Output of a DFT surrogate for known or invented materials (not simulated directly).

Crystal	Symmetry	Case	Theory	Energy of formation [eV]
Bi4MoNi	P21212, No. 18	neutral V_Bi, μ_Bi at the Bi-rich limit	ML-r²SCAN	1.47
Cs2O4Ru	Pnma, No. 62	neutral V_O, μ_O at the O-rich limit	ML-r²SCAN	2.14
C4Pt4Y	P42/nmc, No. 137	neutral V_Pt, μ_Pt at the Pt-rich limit	ML-r²SCAN	0.88
LiCoSiO4	P4122	neutral O vacancy, O-rich	ML-r²SCAN+U	4.75
melilite-type BeCa2O7Si2	-	neutral V_Si, μ_Si at the Si-rich limit	ML-r²SCAN	12.54
CLa2NiO6	P21/c, No. 14	neutral V_C, μ_C at the C-rich limit	ML-r²SCAN+U	6.73
La2SnZn2	C2/c, No. 15	neutral V_Sn, μ_Sn at the Sn-rich limit	ML-r²SCAN	2.71
BaGe2O4	P3, No. 143	neutral V_O, μ_O at the O-rich limit	ML-r²SCAN	3.57
Cs5OsO6	C2/m	neutral Cs vacancy, Cs-rich	ML-r²SCAN	1.67
NbS4Y	Amm2, No. 38	neutral V_Nb, μ_Nb at the Nb-rich limit	ML-r²SCAN+rVV10	6.07
CdBe3Se4	Pmn21	neutral Cd vacancy, Cd-rich	ML-r²SCAN+rVV10	3.34
Al2As3BO12	P63/m, No. 176	neutral V_O, μ_O at the O-rich limit	ML-r²SCAN	2.52